Estimates, from a fitted model

Columns: ML-estimated hardness [HV]; ML-estimated volume per atom [Å³]; ML-estimated formation enthalpy [eV/atom]
TaC0.049N0.931: 3000 10.69 -1.17
Cu0.05As1.9Zr2.82Hf0.08 (space group C2/m): 749 19.54 -1.15
K0.97Rb0.03I: 8 44.4 -1.70
Te0.1S0.9: 80 25.9 -0.02
Nb2In0.12Sn0.88C: 360 15.60 -0.50
GeLiY: 450 20.2 -0.78